## Ga4GeSe7 [Pc]
ML-r²SCAN results
m_h: 1.99 m_e

## silver aluminum oxide Ag6Al2O [#225], (1 0 0)-oriented surface
ML-r²SCAN results
surface energy γ: 0.87 J/m2

## Zn(0001) bonded to SrHfO3(001)
ML-r²SCAN+rVV10 results
remark: this method failed a lab check
work of separation (WoS): 0.83 J/m2

## AlZrSe4 [P2/m]
ML-r²SCAN+rVV10 results
estimated VBM–CBM gap: 0.00 eV

## NaAu(IO3)4 [P1], interstitial H
ML-DD-RSH-CAM results
remark: further charges may be stable
(0/−1) charge transition level above the VBM: 3.95 eV

## sodium iron bromide Na3FeBr5 [#72]
ML-r²SCAN+U+rVV10 results
estimated VBM–CBM gap: 2.96 eV

## H3PO2 [#5]
ML-HSE06 results
high-frequency relative permittivity: 2.40

## manganese cobalt rhodium silicide MnCoRhSi [#216]
ML-r²SCAN results
remark: without LO-TO splitting
highest phonon wavenumber at q = 0 (without LO–TO splitting): 309 cm-1

## mercury magnesium telluride HgMg2Te3 [#36], (1 1 0)-oriented surface
ML-r²SCAN results
r²SCAN adsorption energy of O: 0.79 eV

## PtPd4Al [C2/m]
ML-r²SCAN results
Drude plasma frequency: 5.12 eV

## lithium strontium titanium oxide Li2Sr6Ti16O39 [#12]
ML-r²SCANh results
high-frequency relative permittivity: 4.28

## CaTb4Mg2Sc2Ge4H6 [#129]
ML-r²SCAN results
remark: 4f levels left out
estimated VBM–CBM gap: 0.00 eV

## CaGeO3 [#111], Ge self-interstitial (Ge(i))
ML-r²SCAN with HSE06 band edges results
remark: further charges may be stable
(+1/0) charge transition level above the VBM: 3.81 eV

## NbIn2PdS4 [I4/mmm], (001) surface
ML-r²SCAN results
r2SCAN E_ad(COOH): -0.17 eV

## amorphous Si75Ge25 oxynitride with 8% N
ML-r²SCAN results
remark: a learned potential made the glass
low-frequency dielectric constant: 4.59

## Ba2ErRuO6 [Fm-3m], Ba and Er on each other's sites, charge: 0
ML-r²SCAN results
site-exchange energy for two neighboring atoms: 4.56 eV